Output of a DFT surrogate for real and hypothetical materials:

compound & symmetry & case & functional & remark & result \\
\hline
monoclinic Ba$_{2}$SrTl$_{6}$Si$_{3}$O$_{18}$ & C2/c, monoclinic & - & ML-r²SCAN shifted to the HSE06 gap & - & predicted excess of the optical onset over the energy gap 0.529 eV \\
rhombohedral MgIn$_{2}$Se$_{2}$S$_{2}$ & R-3m, rhombohedral & at 300 K & ML-r²SCAN+rVV10 & - & % of heat-carrying phonon scattering from 4ph processes 10.6 \\
orthorhombic BaCu$_{2}$Ga$_{2}$ & Cmcm, orthorhombic & - & ML-r²SCAN & - & ε″ (interband, 1.25 eV) 25.5 \\
Au(001) on SnO2(110) (rutile structure) & - & - & ML-r²SCAN+rVV10 & this method failed a lab check & adhesion energy W$_{ad}$ (capped at twice the metal's surface energy) 1.19 J/m^2 \\